## In0.25Ga0.75As0.3125P0.6875/In0.4375Ga0.5625P on GaAs(001)
ML-HSE06 + spin-orbit coupling results
remark: this method failed a lab check
ΔE_v (In0.25Ga0.75As0.3125P0.6875 relative to In0.4375Ga0.5625P): 0.19 eV

## GaAs1−xPx (x = 0.0625)/InxAl1−xP (x = 0.1875) heterojunction on AlAs(001)
ML-HSE06 + spin-orbit coupling results
remark: this method failed a lab check
ΔE_v (GaAs0.9375P0.0625 relative to In0.1875Al0.8125P): 0.82 eV

## InAs1−xPx (x = 0.0625)/InAs1−xPx (x = 0.6875) heterojunction on InP(001)
ML-HSE06 + spin-orbit coupling results
remark: this method failed a lab check
ΔE_v (InAs0.9375P0.0625 relative to InAs0.3125P0.6875): 0.36 eV

## GaAs/In0.0625Al0.875Ga0.0625As on MgS0.75Te0.25(001)
ML-HSE06 + spin-orbit coupling results
remark: this method failed a lab check
ΔE_v (GaAs relative to In0.0625Al0.875Ga0.0625As): 0.52 eV

## In0.8125Ga0.1875As0.375P0.625/Al0.75Ga0.25As0.875P0.125 heterojunction on GaAs(001)
ML-HSE06 + spin-orbit coupling results
remark: this method failed a lab check
ΔE_v (In0.8125Ga0.1875As0.375P0.625 relative to Al0.75Ga0.25As0.875P0.125): 0.37 eV

## GaAs1−xSbx (x = 0.8125)/InxGa1−xAs (x = 0.5) heterojunction on GaAs(001)
ML-HSE06 + spin-orbit coupling results
remark: this method failed a lab check
ΔE_v (GaAs0.1875Sb0.8125 relative to In0.5Ga0.5As): 0.80 eV

## InxGa1−xP (x = 0.6875)/Al0.5Ga0.5As0.625Sb0.375 heterojunction on GaP(001)
ML-HSE06 + spin-orbit coupling results
remark: this method failed a lab check
ΔE_v (In0.6875Ga0.3125P relative to Al0.5Ga0.5As0.625Sb0.375): -0.79 eV

## In0.375Ga0.625N/Al0.9375Ga0.0625N on In0.125Al0.875N(0001)
ML-HSE06 + spin-orbit coupling results
remark: this method failed a lab check
ΔE_v (In0.375Ga0.625N relative to Al0.9375Ga0.0625N): 1.08 eV

## In0.3125Al0.1875Ga0.5P/AlP on AlAs0.375Sb0.625(001)
ML-HSE06 + spin-orbit coupling results
remark: this method failed a lab check
ΔE_v (In0.3125Al0.1875Ga0.5P relative to AlP): 0.30 eV

## GaAs0.5Sb0.5/ZnSe0.9375Te0.0625 on GaSb(001)
ML-HSE06 + spin-orbit coupling results
remark: this method failed a lab check
ΔE_v (GaAs0.5Sb0.5 relative to ZnSe0.9375Te0.0625): 0.91 eV

## Si1−xGex (x = 0.875)/InxGa1−xP (x = 0.625) heterojunction on Si0.875Sn0.125(110)
ML-HSE06 + spin-orbit coupling results
remark: this method failed a lab check
ΔE_v (Si0.125Ge0.875 relative to In0.625Ga0.375P): 0.81 eV

## HgxMg1−xS (x = 0.5)/AlxGa1−xAs (x = 0.3125) heterojunction on Ge(001)
ML-HSE06 + spin-orbit coupling results
remark: this method failed a lab check
ΔE_v (Hg0.5Mg0.5S relative to Al0.3125Ga0.6875As): -1.19 eV

## InxGa1−xAs (x = 0.0625)/AlAs1−xPx (x = 0.1875) heterojunction on Ge(110)
ML-HSE06 + spin-orbit coupling results
remark: this method failed a lab check
ΔE_v (In0.0625Ga0.9375As relative to AlAs0.8125P0.1875): 0.70 eV

## ZnxCd1−xTe (x = 0.0625)/InSb heterojunction on CdTe(110)
ML-HSE06 + spin-orbit coupling results
remark: this method failed a lab check
ΔE_v (Zn0.0625Cd0.9375Te relative to InSb): -0.72 eV

## AlAs1−xSbx (x = 0.5)/MgSe1−xTex (x = 0.125) heterojunction on InP(110)
ML-HSE06 + spin-orbit coupling results
remark: this method failed a lab check
ΔE_v (AlAs0.5Sb0.5 relative to MgSe0.875Te0.125): 1.66 eV

## AlxGa1−xSb (x = 0.6875)/In0.375Al0.25Ga0.375Sb heterojunction on ZnS0.1875Se0.8125(110)
ML-HSE06 + spin-orbit coupling results
remark: this method failed a lab check
ΔE_v (Al0.6875Ga0.3125Sb relative to In0.375Al0.25Ga0.375Sb): -0.31 eV

## In0.3125Ga0.6875As0.5625P0.4375/Si0.46875Ge0.46875Sn0.0625 on In0.375Al0.625As(001)
ML-HSE06 + spin-orbit coupling results
remark: this method failed a lab check
ΔE_v (In0.3125Ga0.6875As0.5625P0.4375 relative to Si0.46875Ge0.46875Sn0.0625): -0.41 eV

## InP/Cd0.4375Mg0.5625S0.4375Se0.5625 heterojunction on GaAs(001)
ML-HSE06 + spin-orbit coupling results
remark: this method failed a lab check
ΔE_v (InP relative to Cd0.4375Mg0.5625S0.4375Se0.5625): 1.12 eV

## GaAs1−xSbx (x = 0.5625)/Zn0.125Cd0.875S0.625Se0.375 heterojunction on In0.75Al0.25P(001)
ML-HSE06 + spin-orbit coupling results
remark: this method failed a lab check
ΔE_v (GaAs0.4375Sb0.5625 relative to Zn0.125Cd0.875S0.625Se0.375): 1.62 eV

## InxGa1−xAs (x = 0.625)/CdS heterojunction on ZnTe(001)
ML-HSE06 + spin-orbit coupling results
remark: this method failed a lab check
ΔE_v (In0.625Ga0.375As relative to CdS): 1.26 eV

## GaAs1−xSbx (x = 0.375)/GaAs1−xSbx (x = 0.125) heterojunction on InP(001)
ML-HSE06 + spin-orbit coupling results
remark: this method failed a lab check
ΔE_v (GaAs0.625Sb0.375 relative to GaAs0.875Sb0.125): 0.09 eV

## ZnS1−xTex (x = 0.3125)/InAs heterojunction on ZnSe(110)
ML-HSE06 + spin-orbit coupling results
remark: this method failed a lab check
ΔE_v (ZnS0.6875Te0.3125 relative to InAs): -0.99 eV

## AlSb/GaAs1−xSbx (x = 0.375) heterojunction on GaAs(110)
ML-HSE06 + spin-orbit coupling results
remark: this method failed a lab check
ΔE_v (AlSb relative to GaAs0.625Sb0.375): 0.17 eV

## Si1−xGex (x = 0.9375)/Si1−xGex (x = 0.65625) heterojunction on Ge(110)
ML-HSE06 + spin-orbit coupling results
remark: this method failed a lab check
ΔE_v (Si0.0625Ge0.9375 relative to Si0.34375Ge0.65625): 0.18 eV